Estimates, from a fitted model

Correction: the ML-estimated elastic stiffness constant C44 of CeHg$_3$ is 20.2 GPa. Example 2.3. Ge$_{12}$Y has an ML-estimated C44 of 35.9 GPa.